Note: every value here is a machine-learned estimate of the named method's result; none was calculated or measured. Some random noise has been added.

With estimated r2SCAN+rVV10, the relaxed film-substrate work of separation for the Rh(111)/CaCO3(10-14) (calcite structure) stack with S at a coverage of 0.85 ML between the layers (remark: this method failed a lab check: a work of adhesion's change between two substrates) is 0.31 J/m².
Method: estimated r2SCAN+rVV10; property: relaxed separation work (lower of the values for leaving the impurity on the film or on the substrate); structure: the Sb(0001)/delafossite-type PdCoO2(01-12) interface with 6.6 Ti atoms per square nanometre (remark: this method has passed no lab check, and failed one on pairs that react); value: 0.4 J/m2.
In the estimated r2SCAN description of a layer of CuAu(101) on a substrate of TiSi2(111) (C54 structure) with Mg at a coverage of 1/2 ML sandwiched between them (remark: not checked against measurements), the relaxed work of separation (impurity left on the energetically preferred surface) is about 1.5 J/m².
For a system consisting of the interface between Cd(0001) and ReB2(10-10) (rhenium diboride structure) containing 2.8 P atoms per square nanometre (remark: this method has passed no lab check, and failed one on pairs that react), the estimated r2SCAN+rVV10 work of adhesion (energy per area to part the interface into relaxed surfaces, leaving the impurity where the energy is lower) is 1.77 J/m2.
This section concerns Fe2P-type Pd2Si(0001) covered first with O at 0.38 monolayer coverage and then with Ir(111) (remark: not checked against measurements), whose relaxed film-substrate work of separation in estimated r2SCAN is 1.7 J/m².
Note that the estimated r2SCAN+rVV10 interfacial work of separation for a layer of Pd(111) on a substrate of delafossite-type PdCoO2(01-12) with 0.50 ML of O sandwiched between them (remark: this method has passed no lab check, and failed one on pairs that react) is about 1.56 J/m2.
With exchange and correlation described by estimated r2SCAN+rVV10, the work of adhesion (energy per area to part the interface into relaxed surfaces, leaving the impurity where the energy is lower) for the Be(0001)/NiSi2(110) (fluorite structure) boundary decorated with 1/2 ML of Cl (remark: this method has passed no lab check, and failed one on pairs that react) is about 0.6 J/m².
For the interfacial work of separation (both surfaces relaxed, impurity retained by the one that binds it more strongly) for W(110) on HfO2(-111) (baddeleyite structure) with 1.1e15 atoms/cm² of C trapped beneath the film (remark: not checked against measurements), the estimated r2SCAN value is 0.8 J/m2.
For the Au(111)-on-Mo-ended Mo2B(001) (CuAl2 structure) interface carrying 5.7 Cl atoms per square nanometre (remark: not checked against measurements), the relaxed separation work at the estimated r2SCAN level of theory is 0.4 J/m2.
[estimated r2SCAN] The film-substrate work of separation (including relaxation, with the impurity remaining on the surface where it is more stable) for Os(0001) on fluorite-type CaF2(111) with B at 7.9 atoms per nm² where the two meet (remark: not checked against measurements) is 0.6 J/m2.
For a system consisting of the Ni(111)/NiGe(210) (MnP structure) interface after the addition of Zr impurities at 1.2e15 cm⁻² (remark: not checked against measurements), the estimated r2SCAN work of adhesion (energy per area to part the interface into relaxed surfaces, leaving the impurity where the energy is lower) is about 3.5 J/m2.
Method: estimated r2SCAN; property: work of separation; structure: the Cu(111)/Y2O3(110) (bixbyite structure) interface with a sheet density of 6.3e14 C atoms per cm² (remark: not checked against measurements); value: 1.0 J/m².
The short answer is that the estimated r2SCAN+rVV10 relaxed adhesion energy (work per area to split the interface, minimized over which surface keeps the impurity) for IrO2(100) (rutile structure) covered first with 4.7 atoms of B per square nanometre and then with Au(001) (remark: this method has passed no lab check, and failed one on pairs that react) is 1.7 J/m2.
Estimated r2SCAN puts the relaxed separation energy per unit area for ZnO(10-10) (wurtzite structure) coated with Ir(111), with 8.0 atoms/nm² of Cl at the boundary (remark: not checked against measurements) at 0.3 J/m2.
